A fitted model's guesses for possibly hypothetical materials (not calculations):

ML-r²SCAN+rVV10 run on cubic tantalum nitride (100) grown on CsCl-type thallium chloride (110), lattice match 2 (remark: this method failed a lab check) finished: work of separation per unit area = 0.9 J/m2
ML-r²SCAN+rVV10 run on C4H13Rb5O16P2 (C2/c) finished: average electron effective mass = 1.7 m_e
ML-r²SCAN run on ThIr4B (P6/mmm) finished: modulus of elasticity in shear = 109 GPa
ML-r²SCAN run on SrSc7Te7N7O44 (C2/c) finished: total (electronic + ionic) dielectric constant = 14